Neural-network predictions (not calculations).

According to ML-HSE06, orthorhombic Cs16Re8I3Br21O24(101) (space group Pnma) (from the bulk band edges) has an ionization energy of 6.0 eV.
At the ML-HSE06 level, tetragonal K2CaCl4(101) (space group I4/mmm) (from the bulk band edges) shows an ionization energy of 7.4 eV.
At the ML-r2SCAN+rVV10 level, tetragonal RaLa2CoS5(102) (space group I4/mcm) (from the bulk band edges) shows an ionization energy of 4.9 eV.
According to ML-HSE06, monoclinic PtPo7O16(110) (space group C2/c) (from the bulk band edges) has an ionization energy of 5.9 eV.
At the ML-HSE06 level, the (100) surface of monoclinic LaUO2(CN2) (space group Cm) (from the bulk band edges) shows an ionization energy of 4.0 eV.
According to ML-HSE06, the (105) surface of Na6CeO5 (space group I4mm) (from the bulk band edges) has an ionization energy of 4.2 eV.
According to ML-r2SCAN+rVV10, trigonal K18Nb5Tl5Hg12As20(10-12) (space group P-3m1) (from the bulk band edges) has an ionization energy of 3.4 eV.
According to ML-r²SCAN, the (110) surface of ZrFeRhAl (space group F-43m) (from the bulk band edges) has an ionization energy of 4.2 eV.
At the ML-r²SCAN level, monoclinic Na3Li3Eu6Te4O24(010) (space group Cm) (from the bulk band edges) shows an ionization energy of 5.4 eV.
According to ML-HSE06, monoclinic Na2La2TeS2O(201) (space group C2) (from the bulk band edges) has an ionization energy of 5.0 eV.
At the ML-r2SCAN+rVV10 level, tetragonal CuMn2InSe4(110) (space group I-42m) (from the bulk band edges) shows an ionization energy of 5.6 eV.
According to ML-r2SCAN+rVV10, monoclinic Ge2SiAs3(021) (space group C2/m) (from the bulk band edges) has an ionization energy of 4.9 eV.
According to ML-HSE06, the (20-25) surface of Sr2Pd3O8 (space group R-3m) (from the bulk band edges) has an ionization energy of 5.7 eV.
At the ML-r²SCAN level, cubic Ba2DyNbO6(110) (space group Fm-3m) (from the bulk band edges) (remark: 4f levels left out) shows an ionization energy of 5.9 eV.
According to ML-HSE06, hexagonal SnC(11-20) (space group P63mc) (from the bulk band edges) has an ionization energy of 5.6 eV.
At the ML-r²SCAN level, monoclinic Ga2Se3(113) (space group P21/m) (from the bulk band edges) shows an ionization energy of 5.8 eV.